ML-DFT (r2SCAN) gives amorphous SiO2/HfO2 with an oxide layer of 50% Nb and 50% P (remark: a learned potential made the glass; this method failed a lab check; the HfO2 is largely crystalline) a Vt shift of -0.383 V.
ML-r2SCAN with HSE06 band edges predicts that Ag on Na's site in NaAgSiF6 (Pnma) (remark: further charges may be stable) has a (+/0) thermodynamic transition level above the valence band edge of 1.33 eV.
ML-r2SCAN+rVV10 with HSE06 band edges predicts that the Ag(111)/Sb2Te3 monolayer contact (remark: this method failed a lab check) has a Schottky barrier height for electrons of -0.32 eV.
ML-hybrid DFT (HSE06) gives ZnBa3O4 (zinc barium oxide) (Fm-3m, #225) an E_form of -2.21 eV/atom.
ML-DFT (r2SCAN) predicts that NaFe4W2N7 (sodium iron tungsten nitride) (P-3m1, #164) has a predicted band gap Eg of 0.00 eV.
ML-r2SCAN+rVV10 predicts that hexagonal TlInS2(10-14) on a rhombohedral Al2O3(0001) substrate, coincidence cell 2 (remark: this method failed a lab check) has a W_sep of 0.95 J/m².
ML-r2SCAN+rVV10 gives amorphous Ge59Ni24Pb13Nb4 oxide (remark: a learned potential made the glass) a density of 4.97 g cm⁻³.
ML-DFT (r2SCAN) gives Zn3Cd2Bi4O16 (zinc cadmium bismuth oxide) (P1, #1) an E_form of -1.03 eV/atom.
ML-HSE06 with spin–orbit coupling predicts that the interface of In0.125Al0.75Ga0.125As with HgZnSe (62.5% Hg) on a (110) In0.8125Al0.1875P substrate (remark: this method failed a lab check) has a ΔEv (In0.125Al0.75Ga0.125As relative to Hg0.625Zn0.375Se) of -0.03 eV.
ML-DFT (r2SCAN) gives O5SeSr6 (C2/m, #12) a valence-band hole effective mass of 1.40 m_e.
ML-DFT (r2SCAN) gives YNi2Mn2 intermetallic (I4/mmm, #139) an electrical resistivity at 300 K of 32.6 μΩ cm.
ML-DFT (r2SCAN) predicts that AuCOTi3 (Cmcm, #63) has a K0 of 190 GPa.
ML-r2SCAN+rVV10 predicts that bilayer MnSe2 (remark: this method failed a lab check) has a work of separation W_sep of 0.316 J/m².
ML-DFT (r2SCAN) gives CdO3S (Pbca, #61) a valence-band hole effective mass of 3.3 m_e.
ML-DFT (r2SCAN) predicts that the La impurity in Co at T = 900 K has a ΔG_seg (bulk → GB) of -1.96 eV.
ML-r2SCAN+rVV10 with HSE06 band edges gives a monoclinic NbAs2(10-1) contact on tetragonal SnO2(110) (remark: this method failed a lab check) a Schottky barrier height for electrons of -0.23 eV.
ML-DFT (r2SCAN) gives B2C4Co6Fe9 (I4/m, #87) a K0 of 219 GPa.
ML-r2SCAN+rVV10 gives Pm-3m TiIr3(100) on P42/nmc HfO2(101), fit 4 (remark: this method failed a lab check) a W_sep of 2.18 J/m².
ML-r2SCAN+rVV10 with HSE06 band edges predicts that Fm-3m Au(111) on R-3m RbErO2(0001) (remark: this method failed a lab check; 4f levels left out) has a Schottky barrier height for electrons of 4.39 eV.
ML-r2SCAN+rVV10 predicts that tetragonal PrOBr(001) on a rhombohedral Ba3As2O8(01-12) substrate (remark: this method failed a lab check) has a W_sep of 0.35 J/m².
ML-hybrid DFT (HSE06) gives Br3Cl2F13FeSn3Zn3 (P2_1, #4) a predicted band gap Eg of 2.63 eV.
ML-r2SCAN with HSE06's shift gives a-Hf0.47Ta0.38Zr0.07Al0.08O2.15 (remark: a learned potential made the glass; this method failed a lab check) a predicted Tauc band gap of 4.90 eV.
ML-DFT-PBEsol predicts that LaScTe6 (Amm2) has a shear modulus G of 22.2 GPa.
ML-r2SCAN+rVV10 predicts that cubic SiC2N4(110) on an orthorhombic CuTe(001) substrate (remark: this method failed a lab check) has a W_sep of 0.12 J/m².